Estimated by a model fitted to DFT

ML-r2SCAN+rVV10 run on film of beryllium(0001) on aluminum fluoride (10−10) (remark: this method failed a lab check: a work of adhesion's change between two substrates) finished: ideal work of separation = 0.47 J/m2
ML-r2SCAN+rVV10 run on cubic cesium auride (110) with a cubic indium arsenide (110) overlayer finished: ideal work of separation = 0.55 J/m2
ML-r2SCAN+rVV10 run on tetragonal cobalt distannide (100) with a hexagonal copper(II) sulfide (0001) overlayer finished: ideal work of separation = 1.38 J/m2
ML-r2SCAN+rVV10 run on rhombohedral CaGa₂As₂(11-20) with a tetragonal tungsten monoboride (001) overlayer (remark: this method failed a lab check: work of separation) finished: ideal work of separation = 1.77 J/m2
ML-r2SCAN+rVV10 run on hexagonal rhodium monotelluride (10-11) with a hexagonal Zr₅Si₃(0001) overlayer finished: ideal work of separation = 3.81 J/m2
ML-r2SCAN+rVV10 run on hexagonal gallium nitride (10-10) with a trigonal palladium ditelluride (0001) overlayer (remark: this method failed a lab check: work of separation) finished: ideal work of separation = 0.75 J/m2
ML-r2SCAN+rVV10 run on cubic yttrium dihydride (111) with a cubic dititanium carbide (111) overlayer finished: ideal work of separation = 2.68 J/m2
ML-r2SCAN+rVV10 run on cubic lithium antimonide (111) with a cubic LaCd(111) overlayer (remark: this method failed a lab check: work of separation) finished: ideal work of separation = 1.04 J/m2
ML-r2SCAN+rVV10 run on R-3m Bi2Se3(0001) on Pm-3m CsBr(110) finished: ideal work of separation = 0.23 J/m2
ML-r2SCAN+rVV10 run on cubic ScNiBi(110) with a cubic iron(110) overlayer (remark: this method failed a lab check: work of separation) finished: ideal work of separation = 2.84 J/m2
ML-r2SCAN+rVV10 run on cubic HfIr₃(111) with a cubic YIr₂(111) overlayer finished: ideal work of separation = 4.71 J/m2
ML-r2SCAN+rVV10 run on rhombohedral RbYS₂(10-14) with a cubic Sc₃InN(110) overlayer (remark: this method failed a lab check: work of separation) finished: ideal work of separation = 0.98 J/m2